Estimated by a model fitted to DFT

Compound & Theory & Remark & Result \\
\hline
PtGe (011) covered by CuSe$_2$ (010) & ML-estimated r2SCAN+rVV10 & - & work of separation (WoS) 0.72 J/m² \\
YGe (010) covered by PdCoO$_2$ (0001) & ML-estimated r2SCAN+rVV10 & - & work of separation (WoS) 4.77 J/m² \\
Ir (111)–TiSi$_2$ (010) (C54 type) interface & ML-estimated r2SCAN+rVV10 & this method has passed no lab check, and failed one on pairs that react & interfacial cleavage energy 4.53 J/m² \\
HfIr$_3$ (100) covered by TbTe (100) & ML-estimated r2SCAN+rVV10 & - & work of separation (WoS) 3.04 J/m² \\
R-3m RbNdSe2(0001) on F-43m GaSb(111)A & ML-estimated r2SCAN+rVV10 & - & work of separation (WoS) 0.33 J/m² \\
CsF (100) covered by VTc (110) & ML-estimated r2SCAN+rVV10 & this method failed a lab check: work of separation & work of separation (WoS) 0.51 J/m² \\
DyNiSb (110) covered by Hf (0001) & ML-estimated r2SCAN+rVV10 & this method failed a lab check: work of separation & work of separation (WoS) 2.96 J/m² \\
V (110) covered by AuSn (10$\bar{1}$1) & ML-estimated r2SCAN+rVV10 & - & work of separation (WoS) 3.1 J/m² \\
P-6m2 TaN(10-10) on P-3m1 Ba5Nb4O15(0001) & ML-estimated r2SCAN+rVV10 & this method failed a lab check: work of separation & work of separation (WoS) 0.47 J/m² \\
HfB$_2$ (11$\bar{2}$0) covered by Rh (110) & ML-estimated r2SCAN+rVV10 & - & work of separation (WoS) 5.13 J/m² \\
F-43m LuNiSb(110) on R-3m RbHoO2(0001) & ML-estimated r2SCAN+rVV10 & - & work of separation (WoS) 0.34 J/m² \\
TiRu (100) covered by Tm (10$\bar{1}$1) & ML-estimated r2SCAN+rVV10 & - & work of separation (WoS) 4.13 J/m² \\